# Learned estimates of DFT results for materials that may not exist

Compound, Space group, Case, Functional, Result
Li6B7C5, P-62m, -, ML-DFT-r2SCAN, "ε″ (interband, 5 eV) 3.1"
GeNi4O8V, P1, -, ML-r2SCAN+U, separation of the two highest valence bands in the VBM spin channel 0.57 eV
AuLa2Mg4Ni, Amm2, -, ML-DFT-r2SCAN, DOS at the Fermi level (SOC included) 0.49 per eV per atom
MnO8PtSeTe, P1, -, ML-DFT-r2SCAN, mean energy of the longitudinal polar phonons 59 meV
Mg8RhCu2, C2/m, "neutral Mg vacancy, Mg-rich", ML-DFT-r2SCAN, ΔM_tot 0.0 Bohr magnetons
AsLaPd2, P2/c, -, ML-r2SCAN+rVV10, longitudinal speed of sound 4.0 km/s
MgPtS3Sb, Pm, -, ML-DFT-r2SCAN, "ε″ (interband, 1 eV) 5.4"
AlAu6Ba4Mg3Zn6, Cm, -, ML-DFT-r2SCAN, plasmonic quality factor −ε_1/ε_2 at 633 nm 0.7
Sr2CrSbO6, Cm, -, ML-r2SCAN+U, vibrational Helmholtz energy A_vib at 600 K -59 meV/atom
BiBr6CaNa, P-31c, -, ML-r2SCAN+rVV10 shifted to the HSE06 gap, Δn at 589 nm 0.03
RbNaPtF6, P312, -, ML-DFT-r2SCAN, in-plane (ab) electron effective mass 17 m₀
Ga3Si2Y2, C2/m, -, ML-DFT-r2SCAN, "mean ε2 over 800–2500 nm (interband only, no Drude term) 41"
NbW2Y3Zn3, Cmcm, -, ML-DFT-r2SCAN, L* 79
Al2Se5Zn2, C2, substitutional bismuth impurity at the selenium site (BiSe), "ML-r2SCAN, against HSE06's band edges", "trap depth of the deepest defect level, relative to the nearest band edge 1.3 eV"
MnO8P2, C2/c, -, ML-DFT-HSE06, magnetic energy difference ΔE = E_other − E_FM (lowest-energy other order) -3 meV per magnetic atom
Ta5Zr, P3m1, -, ML-DFT-r2SCAN, absorption cross section per unit volume of a small sphere in water from 700 to 1350 nm 3.5 μm²/μm³
La2NRh, R3m, -, ML-r2SCAN+rVV10, plasmonic quality factor −ε_1/ε_2 at 633 nm 0.0
Gd6CoF10, P-1, -, ML-r2SCAN+rVV10 and HSE06, double refraction 0.50
LaPd2SrZn2, P-3m1, -, ML-DFT-r2SCAN, "ε″ (interband, 0.75 eV) 38"
Zr2Au2Al, I4/mmm, -, ML-DFT-r2SCAN, atomization energy per atom 4.9 eV per atom
AgBa3F7, Cmcm, -, ML-r2SCAN shifted to the HSE06 gap, refractive index at 589 nm for light polarized along c 1.6
BiO5PbSc, C2/m, -, ML-r2SCAN + spin-orbit coupling, r²SCAN energy gap with spin-orbit interaction 1.6 eV
Cu3O8V2, P-1, -, ML-DFT-r2SCAN, max. atomic-sphere spin moment m_s 0.6 Bohr magnetons
V4Ta2Si3C3, C2/c, -, ML-DFT-r2SCAN, imaginary dielectric function ε_2(633 nm) 17